However they are worded, all statements below give machine-learned estimates of the named method's results, not calculations or measurements. Some random noise has been added.

This section concerns a single Co interstitial at an interface site in the ZrGe (FeB type)/Si(001) stack (remark: an idealized interface), whose interface segregation energy (lowest-energy interface site minus semiconductor bulk site) in ML-estimated r2SCAN is -2.6 eV.
Our ML-estimated r2SCAN estimate of the work of separation (relaxed separated slabs minus the joined interface, per unit area, with the impurity on its preferred side) for a layer of Au(111) on a substrate of C49-type TiSi2(010) with Ti at 9.6 atoms per nm² sandwiched between them (remark: not checked against measurements) is 3.18 J/m².
When TiN(001)/C-ended ζ-Fe2N-type W2C(110) with F at a coverage of 1/3 ML between film and substrate (remark: not checked against measurements) is treated with ML-estimated r2SCAN, the relaxed separation work is 0.81 J/m².
Turning to the nearest-neighbour pair of one vanadium atom in place of a host Si atom and Sr on the Ge sublattice in SiGe (remark: all defects neutral), the ML-estimated HSE06 pair binding energy amounts to 3.0 eV.
Note that the ML-estimated HSE06 neutral binding energy (referenced to the two isolated neutral defects, positive if pairing is favoured) for the 1NN complex of a single S atom replacing Te with interstitial Na in ZnTe is about 0.3 eV.
Going by ML-estimated r2SCAN, the bulk-to-interface segregation energy for substitutional As at the Tl (hcp)/SiGe(110) interface (remark: an idealized interface) should be about -1.4 eV.
As for the Ni(111)-on-tetragonal zirconia-type ZrO2(001) interface carrying H at an areal density of 7.7 nm^-2 (remark: this method failed a lab check: a work of adhesion's change between two substrates), the relaxed film-substrate work of separation with ML-estimated r2SCAN+rVV10 comes out at 0.8 J/m2.
The entry for Ni at an interstitial site at the Ti2Ga3/Si(111) interface (remark: an idealized interface) records the ML-estimated r2SCAN best-site segregation energy as -1.9 eV.
Evaluating the best-site segregation energy for a substitutional Ge atom sitting between the WB (relaxed from COD 9008954) film and the Si(110) surface (remark: an idealized interface) with ML-estimated r2SCAN gives -0.32 eV.
Density functional theory with ML-estimated r2SCAN puts the dopant segregation energy (positive if the dopant prefers the semiconductor interior to every interface site) for Te substituting for Si placed at the Ni3B (relaxed from COD 8102955)-on-Si(110) interface (remark: an idealized interface) at -1.7 eV.
Density functional theory with ML-estimated r2SCAN+rVV10 puts the relaxed separation energy per unit area for baddeleyite-type ZrO2(001) coated with Ir(111), with 0.62 ML of S at the boundary (remark: this method failed a lab check: a work of adhesion's change between two substrates) at about 0.4 J/m2.
The ML-estimated HSE06 prediction for the binding energy (drop in energy from two distant neutral defects to one neutral pair) of cuprite Cu2O containing a single Ta interstitial and one S atom in place of a host O atom as nearest neighbours is -0.1 eV.
